At the ML-r2SCAN level, the neutral V_{Ge} defect in Ga4 Ge2 Sc3 (P3̄m1) (Ge-rich regime) shows a defect formation energy (no ionic relaxation) of 1.4 eV.
According to ML-r2SCAN, the neutral V_{Sn} defect in La1 Pd1 Sn1 (P6₃/mmc) (Sn-rich regime) has a defect formation energy (no ionic relaxation) of 2.4 eV.